Estimates, from a fitted model

compound | ML-estimated elastic constant c13 [gigapascals]
K3 O9 Te2 Y1, 43.7
As2 Ni2 Y1, 93
Zr0.7Ce0.3O2, 98
Ag1 Se2 Y1, 44.5
Te0.75O0.25, 17.9
Ga1 P1 Se4 (I-4), 24.0
Sr0.54Mn0.46As (P6_3/mmc), 28.0
GeC, 73